Calculated results with some random noise added

bixbyite In2O3, Mo at an In site next to an O_i interstitial by approximate HSE06 -> binding energy (positive if they attract) (Fermi level at the conduction band's bottom) 2.26 eV
α-quartz SiO2, O_i defect immediately neighbouring O at an interstitial site by approximate HSE06 -> pair binding energy at total charge 0 1.6 eV